Approximate values from a learned model (not simulated directly):

ML-r2SCAN+U run on Eu2PaMn4MoO16 (space group P2_1/c) finished: estimated band gap = 0.00 eV
ML-r2SCAN+U run on BaCo2O4 (space group Cmc2_1) finished: estimated band gap = 1.44 eV
ML-r2SCAN meta-GGA run on Zn3Sn2Te2Pd4Pt5 (space group P6_3/mmc) finished: estimated band gap = 0.00 eV
ML-revTPSS run on Zr6NbGa9Ge2Mo12C9 (space group C2/c) finished: estimated band gap = 0.00 eV